Calculated results with some random noise added

monoclinic HfO2, one Y atom in place of a host Hf atom paired with Si occupying one Hf site at nearest-neighbour distance / approximate HSE06 / (0/-1) level measured from the valence band maximum 0.22 eV